| formula | theory | remark | estimated optical gap E$_{opt}$ from Tauc extrapolation [eV] |
|---|---|---|---|
| amorphous Se$_{0.58}$Te$_{0.36}$Ge$_{0.06}$ | ML-r2SCAN with HSE06's shift | a learned potential made the glass; this method failed a lab check | 0.89 |
| amorphous Zr$_{0.59}$Ti$_{0.41}$O$_{x}$ | ML-r2SCAN with HSE06's shift | a learned potential made the glass; this method failed a lab check | 4.28 |
| amorphous Ge$_{0.55}$Te$_{0.23}$S$_{0.22}$ | ML-r2SCAN with HSE06's shift | a learned potential made the glass; this method failed a lab check | 0.44 |
| amorphous S$_{0.87}$Se$_{0.08}$P$_{0.05}$ | ML-r2SCAN with HSE06's shift | a learned potential made the glass; this method failed a lab check | 2.38 |
| amorphous aluminum germanium oxynitride (Ge/(Al+Ge) = 0.06, N/(N+O) = 0.5) | ML-r2SCAN with HSE06's shift | a learned potential made the glass; this method failed a lab check | 4.06 |
| amorphous Te$_{0.34}$S$_{0.3}$Sb$_{0.18}$Ge$_{0.18}$ | ML-r2SCAN with HSE06's shift | a learned potential made the glass; this method failed a lab check | 0.97 |
| amorphous Co85Nb15 oxide | ML-r2SCAN with HSE06's shift | a learned potential made the glass; this method failed a lab check | 3.79 |
| amorphous Si77B20Zr3 oxynitride with 59% N | ML-r2SCAN with HSE06's shift | a learned potential made the glass; this method failed a lab check | 4.12 |
| amorphous titanium silicon tantalum oxynitride (Si/(Ti+Si+Ta) = 0.33, Ta/(Ti+Si+Ta) = 0.23, N/(N+O) = 0.79) | ML-r2SCAN with HSE06's shift | a learned potential made the glass; this method failed a lab check | 3.00 |
| amorphous Si$_{0.73}$B$_{0.23}$Ca$_{0.04}$O$_{1.84}$ | ML-r2SCAN with HSE06's shift | a learned potential made the glass; this method failed a lab check | 7.75 |
| amorphous Zr$_{0.44}$Te$_{0.43}$S$_{0.13}$ | ML-r2SCAN with HSE06's shift | a learned potential made the glass; this method failed a lab check | 1.81 |
| amorphous S$_{0.42}$Sb$_{0.27}$Ge$_{0.24}$Ga$_{0.07}$ | ML-r2SCAN with HSE06's shift | a learned potential made the glass; this method failed a lab check | 0.68 |
| amorphous Hf$_{0.48}$Zr$_{0.31}$Sc$_{0.15}$Ti$_{0.06}$O$_{1.93}$ | ML-r2SCAN with HSE06's shift | a learned potential made the glass; this method failed a lab check | 4.65 |
| amorphous Hf$_{0.89}$B$_{0.11}$O$_{1.94}$ | ML-r2SCAN with HSE06's shift | a learned potential made the glass; this method failed a lab check | 5.51 |
| amorphous Ge23P7Si5Sn65 | ML-r2SCAN with HSE06's shift | a learned potential made the glass; this method failed a lab check | 0.27 |
| amorphous Zr$_{0.52}$Lu$_{0.44}$Te$_{0.04}$O$_{1.78}$ | ML-r2SCAN with HSE06's shift | a learned potential made the glass; this method failed a lab check | 4.84 |
| amorphous hafnium aluminum oxynitride (Al/(Hf+Al) = 0.34, N/(N+O) = 0.5) | ML-r2SCAN with HSE06's shift | a learned potential made the glass; this method failed a lab check | 3.48 |
| amorphous Ta56Nb25Si14Ni5 oxide | ML-r2SCAN with HSE06's shift | a learned potential made the glass; this method failed a lab check | 4.45 |
| amorphous La38Ti35W27 oxide | ML-r2SCAN with HSE06's shift | a learned potential made the glass; this method failed a lab check | 4.29 |
| amorphous silicon zirconium oxynitride (Zr/(Si+Zr) = 0.17, N/(N+O) = 0.55) | ML-r2SCAN with HSE06's shift | a learned potential made the glass; this method failed a lab check | 3.72 |
| amorphous silicon aluminum yttrium oxynitride (Al/(Si+Al+Y) = 0.21, Y/(Si+Al+Y) = 0.18, N/(N+O) = 0.45) | ML-r2SCAN with HSE06's shift | a learned potential made the glass; this method failed a lab check | 4.79 |
| amorphous Te$_{0.55}$Ge$_{0.23}$Sb$_{0.11}$Ag$_{0.11}$ | ML-r2SCAN with HSE06's shift | a learned potential made the glass; this method failed a lab check | 0.43 |
| amorphous B$_{0.44}$Sn$_{0.43}$Nb$_{0.13}$O$_{1.85}$ | ML-r2SCAN with HSE06's shift | a learned potential made the glass; this method failed a lab check | 3.93 |
| amorphous Ti$_{0.47}$La$_{0.37}$Hf$_{0.16}$O$_{1.81}$ | ML-r2SCAN with HSE06's shift | a learned potential made the glass; this method failed a lab check | 4.45 |